Surrogate-model predictions

We ran estimated r2SCAN+rVV10 on Fd-3m MgAl2O4(111) on Fm-3m CeO2(110) and found that its work of separation is 3 J/m2. We ran estimated r2SCAN+rVV10 on a VTc(110)/Ni3P(110) stack and found that its work of separation is 4 J/m2. When C2/c LaNbO4(22-1) on I4/mcm TlInSe2(100) is calculated with estimated r2SCAN+rVV10, the work of separation is 0.8 J/m2. When a LaInO3(100)/NaLuS2(10-14) stack is calculated with estimated r2SCAN+rVV10, the work of separation is 1.1 J/m2. We ran estimated r2SCAN+rVV10 on a Ge2Sb2Te5(0001)/ScTaO4(010) stack and found that its work of separation is 0.3 J/m2. When a Zr3Ge(100)/TaN(10-10) (P-62m) stack is calculated with estimated r2SCAN+rVV10, the work of separation is 4.7 J/m2. We ran estimated r2SCAN+rVV10 on a PdCoO2(0001)/LiTl(110) stack and found that its work of separation is 3.5 J/m2. We ran estimated r2SCAN+rVV10 on a TiRu(100)/SiO2(100) (I-42d) stack (remark: this method failed a lab check: work of separation) and found that its work of separation is 3 J/m2. When a hexagonal NbN(10-11)/RbSmSe2(0001) stack is calculated with estimated r2SCAN+rVV10 (remark: this method failed a lab check: work of separation), the work of separation is 0.4 J/m2. We ran estimated r2SCAN+rVV10 on a MnPt(001)/LiGa(100) stack and found that its work of separation is 2.9 J/m2. When Fd-3m LaRu2(111) on Pm-3m ScRh3(110) is calculated with estimated r2SCAN+rVV10, the work of separation is 3.4 J/m2. When an YPt2(100)/LuNiSb(100) stack is calculated with estimated r2SCAN+rVV10 (remark: this method failed a lab check: work of separation), the work of separation is 2.5 J/m2.